Surrogate-model predictions for real and hypothetical materials (not first-principles results):

When Ir(001)/TiSi-terminated Mn5Si3-structured Ti₅Si₃(101̄1) is calculated with ML-r2SCAN+rVV10 (remark: this method failed a lab check), the work of separation is 5.51 J/m².

When monoclinic strontium silver scandium sulfide (SrAgScS₃) in P2₁/m is calculated with ML-HSE06, the electronic permittivity is 5.96.

We ran ML-HSE06 on Ac6Mn3Cu2W3O20 in C2/c and found that its estimated band gap is 1.75 eV.

We ran ML-r2SCAN+U and HSE06 on triclinic BaCoLaNbO₆ in P1 and found that its electronic permittivity is 4.64.

We ran ML-r2SCAN+rVV10 on orthorhombic cesium indium antimonide (CsIn₂Sb₂) in Immm and found that its shear modulus is 10.6 GPa.

When HfO₂ with a crystalline MoZr metal gate is calculated with ML-r2SCAN (remark: a learned potential made the glass), the unrelaxed work of separation is 3.47 J/m².

We ran ML-r2SCAN on Li2Tl2Se5 in C2/c (remark: without LO-TO splitting) and found that its highest zone-center phonon frequency is 302 cm⁻¹.

We ran ML-r2SCAN on orthorhombic BBa₆LiO₁₇W₃ in Cmc2₁ and found that its formation energy is -2.90 eV per atom.

We ran ML-r2SCAN on the (121) surface of tetragonal strontium titanium carbide (SrTiC) in P4₂/m and found that its surface energy is 0.80 J/m².

When a Fd3̄m YNi₂(111)/Fm3̄m SnTe(100) junction, fit 2 is calculated with ML-r2SCAN+rVV10 (remark: this method failed a lab check), the work of separation is 2.25 J/m².

When the Fm3̄m Pd(100)/I4̄2m Cu₂WS₄(001) interface is calculated with ML-r2SCAN+rVV10 with HSE06 band edges (remark: this method failed a lab check), the electron barrier is 0.85 eV.

We ran an ML model of a learned potential on melt-quenched amorphous Si-Sr-Mg-Y-O (cation ratio Si:Sr:Mg:Y = 80:8:7:5) and found that its density is 2.57 g/cm³.

When Cs6Mg3Cl4F8 in P212121 is calculated with ML-r2SCAN, the estimated band gap is 6.01 eV.

We ran ML-r2SCAN+rVV10 on P-3m1 PtSe2(0001) on F-43m CdSe(110), fit 2 (remark: this method failed a lab check) and found that its work of separation is 0.26 J/m².

We ran ML-r2SCAN on HfO₂ with a crystalline Au₃Cu metal gate (remark: a learned potential made the glass; this method failed a lab check) and found that its effective work function is 4.88 eV.

We ran ML-r2SCAN on a neutral vacancy on the Se sublattice (V_{Se}) in monoclinic P₂Se₇W in C2 (selenium chemical potential at its upper limit) and found that its formation energy is 0.85 eV.